the yttrium chromium oxide Y3CrO6 [Cmc2_1] was studied in ML-r2SCAN+U (remark: without LO-TO splitting), where its highest zone-center phonon equals 683 cm⁻¹.
Within ML-r2SCAN+U, In2V2O7 [C2/m] is found to have an electron effective mass of 2.58 electron masses.
Si8H9N3O3 [P2_1] was studied in ML-r2SCAN+rVV10, where its hole mass equals 2.42 m_e.
Within ML-G0W0 with spin-orbit coupling, the magnesium tin oxide MgSnO2 [Pmmn] is found to have a predicted band gap of 1.59 eV.
Within ML-DFT-r2SCAN, the (111) surface plane of intermetallic SrNiCuGa [F-43m] is found to have a surface energy of 0.66 J/m².
Within ML-DFT-r2SCAN, YPtZnSi2 [I-4m2] is found to have a shear modulus of 70 GPa.
The (111) surface of Mn3N [Pm-3n] was studied in ML-DFT-r2SCAN, where its surface energy equals 1.60 J/m².
BaWO4(112) [I4_1/a] grown on CuGaS2(101) [I-42d] was studied in ML-r2SCAN+rVV10 with HSE06 band edges, where its valence offset (film less substrate) equals -3.36 eV.
the sodium magnesium tungsten oxide Na2MgW2O8 [P-1] was studied in ML-DFT-r2SCAN, where its hole mass equals 6.3 m_e.
Within ML-r2SCAN with HSE06's shift, amorphous P3Se88Te9 (remark: a learned potential made the glass; this method failed a lab check) is found to have a predicted Tauc gap of 1.25 eV.
Within ML-DFT-PBEsol, the (010) surface plane of barium chromium nitride BaCrN3 [P2_1/m] is found to have a surface energy of 0.65 J/m².
The (100) surface of Zn3OSe2 [Imm2] was studied in ML-DFT-r2SCAN, where its ionization energy equals 6.01 eV.
Within ML-DFT-HSE06, a Vac_{O} center in C11H4O3S2 [P2_1] (remark: further charges may be stable) is found to have a transition level above valence band (0/-1) of 2.30 eV.
Within ML-r2SCAN+rVV10 with HSE06 band edges, BiNbO4(010) [Pnna] contacted by PtGe(001) [Pnma] (remark: this method failed a lab check) is found to have an electron barrier of 1.35 eV.
monolayer GeSe on Sb(0001) was studied in ML-r2SCAN+rVV10 with HSE06 band edges (remark: this method failed a lab check), where its electron barrier equals 1.05 eV.
Within ML-r2SCAN+rVV10, the (001) surface plane of GeOBrH [Pnma] is found to have a surface energy of 0.17 J/m².